Estimates, from a fitted model

# ML-estimated thermal conductivity k [W/(m K)]; ML-estimated formation enthalpy [eV atom⁻¹]
NdBa4Sb12: 2.28 -0.74
SrMnNb2Ga2O11: 1.64 -2.6
Y2ZnV2Se9: 0.95 -1.2
InH18C3Te3O18F9: 0.90 -1.3
Zn6B3As7: 4.71 -0.11
KHoTe2: 1.94 -1.6
ScSiTe3: 1.81 -0.80
FeAsTe0.96Se0.04: 5.6 -0.24
Nd0.1Ce0.9O1.97: 7.9 -3.8
InRhCo (space group F-43m): 18.9 -0.18
Ba2YbInO5: 2.55 -3.0
Er2Yb2Lu2Ge6O21: 3.58 -2.9
Ho2Yb2Lu2Si6O21: 4.34 -3.5
Hf0.83Sn0.08Ge0.92Te4: 0.83 -0.53
CsBiPt2Se2S4: 1.43 -0.54
thulium phosphide (TmP): 9.8 -1.7
Zr0.8118Hf0.0082Nb0.1Al1.08 (space group P4/mmm): 19.1 -0.53
SrCaBiS3F: 1.00 -2.0
Ge2P3H23: 2.41 0.10
KP4IO6 (space group P6/mmm): 3.30 -1.8
Sc0.6Zr0.4Al3 (space group Pm-3m): 53 -0.51
Co4SmP12: 7.7 -0.59
Ni0.891Co0.099Au0.08Se2: 2.66 -0.31
Ba8Mn2W3O24: 1.67 -2.7
Ag3NbS3.91Se0.09 (space group P-43m): 1.03 -0.53
Ag3SH: 0.62 0.00
SrSe3: 1.16 -1.1
NaGd(SO4)2: 2.74 -2.3
CoFeTi2: 30.8 -0.39
La0.01Sr1.99Nb2O7: 1.35 -3.2
YBTe3: 1.52 -0.72
AgPbS4P: 0.55 -0.40